According to ML-DFT-r2SCAN, C2NaO2TaZr2(0001) in R-3m has an E_vac − E_F of 2.48 eV. According to ML-DFT-HSE06, Ba6GeS9Sr2 in Immm has an estimated band gap of 2.77 eV. At the ML-r2SCAN, quasi-harmonic to first order level, GdCoRuGe2 in I-4m2 shows a direction-averaged linear expansion coefficient α_L(300 K) computed with the r2SCAN functional of 9.0 ppm/°C. According to ML-r2SCAN+rVV10, a-Sb22Te42S36 (remark: a learned potential made the glass) has a mass density of 4.87 g/cm3.